Estimates, from a fitted model

# ML-estimated bulk modulus [GPa]; ML-estimated formation enthalpy [eV atom⁻¹]
BaFe2As1.96P0.04: 69 -0.63
Ag0.43Rh0.57Te2: 61 -0.27
Ca0.2Ba0.8ZrF6: 43.6 -4.11
Lu2Se3: 55 -2.02
CuBiClO2: 57 -1.13
V4CaP4O19: 90 -2.62
ZnH2SeO5: 49.8 -1.15
Bi6Ca3Ge2O16: 68 -1.90
CuAl2Ge2O8: 102 -2.37
W2Nd6O13: 138 -3.28
CrGe2: 118 -0.04
Ce0.3Sm0.7Fe4Sb12: 89 -0.23
Fe3Al0.99Si0.11: 146 -0.21
LiFe0.8Cd0.2O2: 142 -1.90
Fe0.53Mn0.47: 131 -0.03
SrAs2PdO7: 59 -1.77
Ca3AsO: 68 -2.01
RbAsO2F2: 22.8 -2.15
Mg0.98Fe0.02O2H2: 42.1 -1.90
Mn2.43Sn1.57: 60 -0.10
RbAg3: 33.7 0.01
Ir2CsSe6: 40.2 -0.54
SI: 9.1 0.05
Ni2YbSi2N (R3m, #160): 158 -0.77